ML-r2SCAN+rVV10 with HSE06 band edges predicts that KHoS2(10-14) (R-3m) with a RuB2(110) (Pmmn) overlayer (remark: this method failed a lab check; 4f levels left out) has an electron barrier of 1.13 eV.

ML-r²SCAN predicts that Ba3Na2Tl4Cr3F24 in C2/c (remark: without LO-TO splitting) has a top optical phonon of 592 cm-1.

ML-GGA-PBEsol gives Al2SnO4 in Ama2 a shear modulus of 35.0 GPa.

ML-r2SCAN with hybrid band edges predicts that the Zr0.7Y0.3O1.85/GaN interface (remark: a learned potential made the glass; this method failed a lab check) has an electron barrier of 1.40 eV.

ML-r²SCAN predicts that Ag5Cl2F5 in P-1 has a plasma frequency of 1.28 eV.

ML-r²SCAN predicts that Ca2Ni3CuP4 in P-4m2 has a shear modulus of 62 GPa.

ML-r2SCAN+rVV10 with HSE06 band edges predicts that a bismuth-on-sulfur antisite defect in bismuth(III) sulfide in P21/c (remark: further charges may be stable) has a transition level above valence band (0/-1) of 1.08 eV.

ML-GW (G₀W₀@r2SCAN) predicts that Ca2Ge7O16 in R-3 has a predicted band gap of 5.95 eV.